Surrogate-model predictions

With ML-predicted r2SCAN+rVV10, we obtain for Im3̄m Ta(100) on a Pm3̄m FeNi₃(100) substrate a work of interfacial separation of 4.72 J m-2. Calculations on P4/nmm SmSF(001) on a C2/m AlNbO₄(001) substrate with ML-predicted r2SCAN+rVV10 yield a work of interfacial separation of 0.42 J m-2.